Rough figures, taken from calculations and perturbed at random

polar orthorhombic HfO2, F on O's site next to Sr on Hf's site by approximate HSE06 -> binding energy (positive if they attract) (F_O(-1) + Sr_Hf(-2) → F_O–Sr_Hf(-3)) 0.35 eV